Estimates from a network trained on simulations for materials that may not exist (not first-principles results)

[ML-r2SCAN] amorphous Fe60Zr30P10 (remark: a learned potential made the glass): formation energy = -0.17 eV/atom
[ML-r²SCAN+rVV10 with HSE06 band edges] RuSb2(010)/cubic GaN(110) heterojunction: valence offset (film less substrate) = 1.40 eV
[ML-r2SCAN] La2GeHgC in P4/mmm, No. 123: plasma frequency = 3.15 eV
[ML-r²SCAN+rVV10] Zn3BH3O5F2 in I-4, No. 82 (remark: without LO-TO splitting): highest zone-center phonon frequency = 3691 cm⁻¹
[ML-r²SCAN+rVV10] amorphous Si0.56Ba0.31Zr0.13OxNy (N/(N+O) = 0.75) (remark: a learned potential made the glass): density = 4.30 g/cm³
[ML-r²SCAN with HSE06 band edges] potassium metagermanate in Cmc21, No. 36, interstitial O (O_i) (remark: further charges may be stable): transition level above valence band (+1/0) = 0.90 eV
[ML-r2SCAN] K4Li3Tl2Ga3F18 in P-3m1, (11-20) surface: ionization potential = 7.39 eV
[ML-r2SCAN] Bi6TeWO15 in Fmm2, No. 42: mean electron effective mass = 0.90 electron masses
[ML-r²SCAN+rVV10] calcium gallium sulfide(011) in Cccm, No. 66: surface energy = 0.43 J/m²
[ML-HSE06 + spin-orbit coupling] Hg0.6875Zn0.1875Cd0.125S0.0625Te0.9375/CdTe0.625Se0.375 interface, coherently strained to (001)-oriented CdTe (remark: this method failed a lab check): hole barrier from the first layer into the second = 0.42 eV
[ML-r2SCAN] amorphous In49Ga38Sn13 oxide (remark: a learned potential made the glass): static dielectric constant = 14.4
[ML-r²SCAN+rVV10] Pt3Ge2(101) deposited on LaInO3(110) (remark: this method failed a lab check): work of separation = 1.49 J/m²